Rough figures, taken from calculations and perturbed at random

compound & symmetry & system & theory & remark & result \\
\hline
cubic ZnSe & - & In–Cl defect pair (In$_\text{Zn}$–Cl$_\text{Se}$) & approximate HSE & - & binding energy (Cl$_\text{Se}^{•}$ + In$_\text{Zn}^{•}$ → (Cl$_\text{Se}$-In$_\text{Zn}$)$^{••}$, energy cost of separating the pair) -0.79 eV \\
zincblende SiGe & - & F–Ga defect pair (F$_\text{i}$–Ga$_\text{Si}$), ordered alloy & approximate HSE & Ga_Si–F_i can rearrange into a lower defect; F_i can rearrange into a lower defect & binding energy (Ga$_\text{Si}$′ + F$_\text{i}$′ → (Ga$_\text{Si}$-F$_\text{i}$)′′, energy cost of separating the pair) -0.06 eV \\
hexagonal La2O3 & P-3m1 & N on O's site next to a vacancy of O & approximate HSE & a level of N_O–v_O may be missing & (−2/−3) level relative to the valence band maximum 5.48 eV \\
2H-WSe$_2$ & P6$_3$/mmc & substitutional Cl impurity at the Se site (Cl$_\text{Se}$) & approximate HSE & at or just beyond a band edge in HSE06 & (0/−1) level relative to the valence band maximum 1.49 eV \\
ZrHfO$_4$ & Pc & F–Al defect pair (F$_\text{O}$–Al$_\text{Hf}$), ordered alloy & approximate HSE & - & (0/−1) level's depth below the conduction band minimum 0.26 eV \\
ZnGaInO$_4$ & P2/m & F–Al defect pair (F$_\text{i}$–Al$_\text{Ga}$), ordered alloy & approximate HSE & Al_Ga–F_i can rearrange into a lower defect; F_i can rearrange into a lower defect & binding energy (Al$_\text{Ga}^{×}$ + F$_\text{i}^{×}$ → (Al$_\text{Ga}$-F$_\text{i}$)$^{×}$, energy cost of separating the pair) 0.23 eV \\
HfO$_2$ & Pca2$_1$ & Ti–Al defect pair (Ti$_\text{Hf}$–Al$_\text{Hf}$) & approximate HSE & - & (0/−1) level relative to the valence band maximum 0.46 eV \\
θ-Al$_2$O$_3$ & - & V$_\text{Al}$-mediated Be$_\text{Al}$ diffusion, 4- charge state & approximate HSE & The guest and the vacancy have formal charges of one sign, so they may repel, and be kept together only by the definition & E$_{mig}$ along [0 1 0] 2.52 eV \\